{"compound": "monoclinic Br₁₆Ca₅Cd₂Sn", "space_group": "Cm", "method": "ML-HSEsol", "remark": "without LO-TO splitting", "maximum zone-center phonon frequency (no LO-TO splitting) [1/cm]": 234}
{"compound": "monoclinic Se₃Sr₂Y", "space_group": "C2/m", "method": "ML-r2SCAN+rVV10", "remark": "without LO-TO splitting", "maximum zone-center phonon frequency (no LO-TO splitting) [1/cm]": 194}
{"compound": "monoclinic AsK₃S₁₁Ta₂", "space_group": "Cc", "method": "ML-r2SCAN+rVV10", "remark": "without LO-TO splitting", "maximum zone-center phonon frequency (no LO-TO splitting) [1/cm]": 504}
{"compound": "Hf3Zr3TiPtC8", "space_group": "Pma2", "method": "ML-r²SCAN", "remark": "without LO-TO splitting", "maximum zone-center phonon frequency (no LO-TO splitting) [1/cm]": 722}
{"compound": "rhombohedral calcium magnesium dicarbonate", "space_group": "R3̄", "method": "ML-r2SCAN+U", "remark": "without LO-TO splitting", "maximum zone-center phonon frequency (no LO-TO splitting) [1/cm]": 1436}
{"compound": "monoclinic BeSe₃Zn₂", "space_group": "Cc", "method": "ML-r2SCAN+rVV10", "remark": "without LO-TO splitting", "maximum zone-center phonon frequency (no LO-TO splitting) [1/cm]": 489}
{"compound": "Y2ScNbO7", "space_group": "P1", "method": "ML-r²SCAN", "remark": "without LO-TO splitting", "maximum zone-center phonon frequency (no LO-TO splitting) [1/cm]": 792}
{"compound": "orthorhombic Ba₂O₅P", "space_group": "Pnma", "method": "ML-r²SCAN", "remark": "without LO-TO splitting", "maximum zone-center phonon frequency (no LO-TO splitting) [1/cm]": 1025}
{"compound": "cubic Mg₄Mn₆O₁₅Sr", "space_group": "Im3̄m", "method": "ML-r2SCAN+U", "remark": "without LO-TO splitting", "maximum zone-center phonon frequency (no LO-TO splitting) [1/cm]": 652}
{"compound": "rhombohedral LiMn₂Mo₃Se₈", "space_group": "R3̄m", "method": "ML-r²SCAN", "remark": "without LO-TO splitting", "maximum zone-center phonon frequency (no LO-TO splitting) [1/cm]": 307}
{"compound": "CsK2BO3", "space_group": "Pmmn", "method": "ML-r²SCAN", "remark": "without LO-TO splitting", "maximum zone-center phonon frequency (no LO-TO splitting) [1/cm]": 1245}
{"compound": "rhombohedral Hf₃NiS₆", "space_group": "R3m", "method": "ML-r2SCAN+U", "remark": "without LO-TO splitting", "maximum zone-center phonon frequency (no LO-TO splitting) [1/cm]": 367}
{"compound": "Y5Al9", "space_group": "Fddd", "method": "ML-r²SCAN", "remark": "without LO-TO splitting", "maximum zone-center phonon frequency (no LO-TO splitting) [1/cm]": 367}
{"compound": "orthorhombic AgBaCuO₃", "space_group": "Pna2₁", "method": "ML-r²SCAN", "remark": "without LO-TO splitting", "maximum zone-center phonon frequency (no LO-TO splitting) [1/cm]": 619}
{"compound": "orthorhombic F₃Ge₂I", "space_group": "C222₁", "method": "ML-r²SCAN", "remark": "without LO-TO splitting", "maximum zone-center phonon frequency (no LO-TO splitting) [1/cm]": 503}
{"compound": "orthorhombic Cd₃HgS₄", "space_group": "Pmn2₁", "method": "ML-r2SCAN+rVV10", "remark": "without LO-TO splitting", "maximum zone-center phonon frequency (no LO-TO splitting) [1/cm]": 301}
{"compound": "tetragonal B₂LuNNi₂", "space_group": "I4/mmm", "method": "ML-r²SCAN", "remark": "without LO-TO splitting", "maximum zone-center phonon frequency (no LO-TO splitting) [1/cm]": 1214}
{"compound": "YZr2Cr2Ga2Ge6", "space_group": "Immm", "method": "ML-r²SCAN", "remark": "without LO-TO splitting", "maximum zone-center phonon frequency (no LO-TO splitting) [1/cm]": 295}
{"compound": "trigonal Fe₃Mg₃O₁₄Si₂Ta", "space_group": "P321", "method": "ML-r2SCAN+U", "remark": "without LO-TO splitting", "maximum zone-center phonon frequency (no LO-TO splitting) [1/cm]": 1022}
{"compound": "tetragonal BCuMg₂S₄", "space_group": "I4̄", "method": "ML-r²SCAN", "remark": "without LO-TO splitting", "maximum zone-center phonon frequency (no LO-TO splitting) [1/cm]": 570}
{"compound": "Sr24TaNb15O64", "space_group": "R3m", "method": "ML-r²SCAN", "remark": "without LO-TO splitting", "maximum zone-center phonon frequency (no LO-TO splitting) [1/cm]": 870}
{"compound": "hexagonal Ba₉Be₃S₄Se₈", "space_group": "P6₃/mmc", "method": "ML-r²SCAN", "remark": "without LO-TO splitting", "maximum zone-center phonon frequency (no LO-TO splitting) [1/cm]": 667}
{"compound": "orthorhombic CdMgS₂", "space_group": "Pna2₁", "method": "ML-r²SCAN", "remark": "without LO-TO splitting", "maximum zone-center phonon frequency (no LO-TO splitting) [1/cm]": 351}
{"compound": "GdHO", "space_group": "P4/nmm", "method": "ML-r²SCAN", "remark": "without LO-TO splitting", "maximum zone-center phonon frequency (no LO-TO splitting) [1/cm]": 1098}
{"compound": "triclinic LiMoO₃", "space_group": "P1̄", "method": "ML-r²SCAN", "remark": "without LO-TO splitting", "maximum zone-center phonon frequency (no LO-TO splitting) [1/cm]": 815}
{"compound": "monoclinic zinc diphosphide", "space_group": "P2/c", "method": "ML-r²SCAN", "remark": "without LO-TO splitting", "maximum zone-center phonon frequency (no LO-TO splitting) [1/cm]": 482}
{"compound": "orthorhombic Cd₄STe₃", "space_group": "Pmm2", "method": "ML-r2SCAN+rVV10", "remark": "without LO-TO splitting", "maximum zone-center phonon frequency (no LO-TO splitting) [1/cm]": 253}
{"compound": "monoclinic MgO₇PaSi₂", "space_group": "C2", "method": "ML-r²SCAN", "remark": "without LO-TO splitting", "maximum zone-center phonon frequency (no LO-TO splitting) [1/cm]": 1023}
{"compound": "triclinic O₃₁Si₈TeZn₁₆", "space_group": "P1", "method": "ML-r²SCAN", "remark": "without LO-TO splitting", "maximum zone-center phonon frequency (no LO-TO splitting) [1/cm]": 1021}
{"compound": "monoclinic O₅SeSn", "space_group": "C2/c", "method": "ML-r²SCAN", "remark": "without LO-TO splitting", "maximum zone-center phonon frequency (no LO-TO splitting) [1/cm]": 965}
{"compound": "tetragonal CO₄Ti", "space_group": "I4₁/a", "method": "ML-r²SCAN", "remark": "without LO-TO splitting", "maximum zone-center phonon frequency (no LO-TO splitting) [1/cm]": 1290}
{"compound": "Nb2Ni3S8", "space_group": "Pbam", "method": "ML-r²SCAN", "remark": "without LO-TO splitting", "maximum zone-center phonon frequency (no LO-TO splitting) [1/cm]": 418}